interface of CdS₀.₀₆₂₅Te₀.₉₃₇₅ with Hg₀.₅₆₂₅Cd₀.₄₃₇₅Te, (110) orientation, at the in-plane lattice constant of CdTe by ML-HSE06 + SOC (remark: this method failed a lab check) => CBO (Hg₀.₅₆₂₅Cd₀.₄₃₇₅Te − CdS₀.₀₆₂₅Te₀.₉₃₇₅) -0.56 eV
interface of In₀.₅Al₀.₅As with InAs₀.₅P₀.₅, (001) orientation, at the in-plane lattice constant of InP by ML-HSE06 + SOC (remark: this method failed a lab check) => CBO (InAs₀.₅P₀.₅ − In₀.₅Al₀.₅As) -0.46 eV
interface of Al₀.₁₈₇₅Ga₀.₈₁₂₅N with In₀.₀₆₂₅Al₀.₃₁₂₅Ga₀.₆₂₅N, (0001) orientation, at the in-plane lattice constant of GaN by ML-HSE06 + SOC (remark: this method failed a lab check) => CBO (In₀.₀₆₂₅Al₀.₃₁₂₅Ga₀.₆₂₅N − Al₀.₁₈₇₅Ga₀.₈₁₂₅N) -0.05 eV
interface of Ge₀.₈₇₅Sn₀.₁₂₅ with Zn₀.₁₂₅Cd₀.₈₇₅S, (110) orientation, at the in-plane lattice constant of Ge by ML-HSE06 + SOC (remark: this method failed a lab check) => CBO (Zn₀.₁₂₅Cd₀.₈₇₅S − Ge₀.₈₇₅Sn₀.₁₂₅) -0.22 eV
interface of Al₀.₁₂₅Ga₀.₈₇₅As with GaP, (001) orientation, at the in-plane lattice constant of GaAs by ML-HSE06 + SOC (remark: this method failed a lab check) => CBO (GaP − Al₀.₁₂₅Ga₀.₈₇₅As) -0.06 eV
interface of In₀.₃₇₅Ga₀.₆₂₅As₀.₄₃₇₅Sb₀.₅₆₂₅ with In₀.₀₆₂₅Al₀.₂₅Ga₀.₆₈₇₅Sb, (001) orientation, at the in-plane lattice constant of InAs₀.₈₇₅Sb₀.₁₂₅ by ML-HSE06 + SOC (remark: this method failed a lab check) => CBO (In₀.₀₆₂₅Al₀.₂₅Ga₀.₆₈₇₅Sb − In₀.₃₇₅Ga₀.₆₂₅As₀.₄₃₇₅Sb₀.₅₆₂₅) 0.67 eV
interface of In₀.₁₂₅Al₀.₃₁₂₅Ga₀.₅₆₂₅N with In₀.₁₈₇₅Al₀.₅₆₂₅Ga₀.₂₅N, (10−10) orientation, at the in-plane lattice constant of GaN by ML-HSE06 + SOC (remark: this method failed a lab check) => CBO (In₀.₁₈₇₅Al₀.₅₆₂₅Ga₀.₂₅N − In₀.₁₂₅Al₀.₃₁₂₅Ga₀.₅₆₂₅N) 0.08 eV
interface of InAs₀.₈₁₂₅Sb₀.₁₈₇₅ with GaAs₀.₄₃₇₅Sb₀.₅₆₂₅, (001) orientation, at the in-plane lattice constant of InAs₀.₄₃₇₅P₀.₅₆₂₅ by ML-HSE06 + SOC (remark: this method failed a lab check) => CBO (GaAs₀.₄₃₇₅Sb₀.₅₆₂₅ − InAs₀.₈₁₂₅Sb₀.₁₈₇₅) 0.54 eV